Calculated results with some random noise added

approximate HSE06 run on SiGe, ordered as zinc blende (the real alloy is random), B-on-Si substitution immediately neighbouring Sn at a site normally held by Ge (remark: B_Si–Sn_Ge(-1) can rearrange into a lower defect; B_Si(-1) can rearrange into a lower defect; Sn_Ge(0) can rearrange into a lower defect) finished: binding energy of the complex formed via B_Si(-1) + Sn_Ge(0) → B_Si–Sn_Ge(-1) = 0.1 eV
approximate HSE06 run on β-Ga2O3, Fe_Ga-Sn_Ga pair finished: Fermi-level-dependent binding energy at the conduction band's bottom = 0.88 eV
approximate HSE06 run on WS2, Mo in interstitial configuration in charge state 0, bulk 2H (remark: r2SCAN's barrier changed by -0.24 eV from the smaller supercell to the larger, so it may not be converged in the cell's size; In r2SCAN, at the lowest form or the saddle, the supercell's whole layers have slid past each other by 0.3 Å, which one atom in a real crystal can't cause, so the real barrier may differ) finished: migration barrier (within the (0 0 1) plane) = 0.59 eV
approximate HSE06 run on alpha-Al2O3, substitutional C on the Al site paired with interstitial H at nearest-neighbour distance (remark: C_Al–H_i(-4) can rearrange into a lower defect; some electrons of C_Al–H_i(-4) may be the host's own; C_Al–H_i(-4) may not be converged; the host may rearrange around C_Al–H_i(-3)) finished: transition level above valence band (-3/-4) = 6.82 eV
approximate HSE06 run on 2H-MoS2, nearest-neighbor pair of F at a S site and Cl at a S site finished: binding energy (positive if they attract) (between neutral defects) = -0.06 eV
approximate HSE06 run on HfZrO4 (Pc), N atom occupying an O site, an ordered alloy finished: (+2/+1) level measured from the valence band maximum = 2.08 eV
approximate HSE06 run on polar orthorhombic HfO2, N on O's site next to Sc on Hf's site (remark: the host may rearrange around N_O–Sc_Hf(+4); N_O–Sc_Hf(+4) may not be converged; the host may rearrange around N_O(+5); N_O(+5) may not be converged) finished: fixed-charge binding energy for N_O(+5) + Sc_Hf(-1) → N_O–Sc_Hf(+4) = 1.48 eV
approximate r2SCAN run on 4H-SiC, Au in interstitial configuration [+1] finished: migration enthalpy (within the (0 0 1) plane) = 1.31 eV